Provenance: each value below was estimated by a machine-learned model emulating the named method, and none was calculated or measured. Some random noise has been added.

The table lists the ML-predicted HSE06 pair binding energy (energy of the isolated neutral defects minus that of the neutral pair) for La substituting for Ge next to a single vacancy in germanium as about 3.1 eV.
For interstitial W bound to the vacancy-dopant cluster Sn4V in Si, the sequential binding energy (energy with which the preformed neutral cluster holds one further neutral interstitial) expected from ML-predicted HSE06 is 1.8 eV.
As for a defect pair in SiGe, ordered as zinc blende (the real alloy is random) with one Re atom in place of a host Si atom next to a single Cr interstitial, the binding energy (neutral pair relative to its separate neutral parts, positive if bound) with ML-predicted HSE06 comes out at about 2.57 eV.
Property: neutral complex binding energy; system: the F_i defect as a nearest neighbour of Zr occupying one Si site in Si (Fd-3m); ML-predicted HSE06 value: 1.50 eV.
System: the complex formed when the S interstitial joins the Sb4V complex in Ge (Fd-3m); functional: ML-predicted HSE06; attachment energy (one extra neutral interstitial joining a neutral cluster, positive if bound): 0.68 eV.
For reference, the ML-predicted HSE06 neutral-state binding energy for the 1NN complex of Mn on the Si sublattice with the Ba-on-Si substitution in SiGe is 1.36 eV.
If ML-predicted HSE06 is used for the SiInV cluster in Ge (Fd-3m), the resulting total binding energy (fully separated minus clustered, neutral charge states throughout) is about 1.32 eV.
